Estimates for ideal, clean interfaces

| Formula | Functional | Remark | Work of separation [J/m²] |
|---|---|---|---|
| P63/mmc Pt2Si3(10-10) on Fd-3m LuRh2(100) | surrogate r²SCAN+rVV10 | - | 3.72 |
| AlB2(0001) (P6/mmm) deposited on InTaO4(110) (P2/c) | surrogate r²SCAN+rVV10 | this method failed a lab check: work of separation | 1.67 |
| VTc(110) (Pm-3m) deposited on AgBr(100) (Fm-3m) | surrogate r²SCAN+rVV10 | this method failed a lab check: work of separation | 1.72 |
| ZnO(0001)B (P6_3mc) deposited on Si(111) (Fd-3m) | surrogate r²SCAN+rVV10 | - | 2.48 |
| PaAs2(001) (P4/nmm) deposited on ZrRh3(111) (Pm-3m) | surrogate r²SCAN+rVV10 | - | 3.16 |
| GaAs(110) (F-43m) deposited on LaLuO3(100) (Pnma) | surrogate r²SCAN+rVV10 | - | 1.45 |
| V3Sn(111) (Pm-3n) deposited on RbTmS2(0001) (R-3m) | surrogate r²SCAN+rVV10 | this method failed a lab check: work of separation | 0.41 |
| TiTc(100) (Pm-3m) deposited on BaTiO3(100) (P4mm) | surrogate r²SCAN+rVV10 | this method failed a lab check: work of separation | 2.57 |
| Cr5B3(001) (I4/mcm) deposited on Zr3Ge(100) (P4_2/n) | surrogate r²SCAN+rVV10 | - | 4.41 |
| Cr2AlC(0001) (P6_3/mmc) deposited on Nb5Si3(101) (I4/mcm) | surrogate r²SCAN+rVV10 | - | 4.93 |
| Nb3Al2C(100) (P4_132) deposited on Cr3Si(100) (Pm-3n) | surrogate r²SCAN+rVV10 | - | 4.52 |
| NiSi2(111) (Fm-3m) deposited on Zr2Si(101) (I4/mcm) | surrogate r²SCAN+rVV10 | - | 3.35 |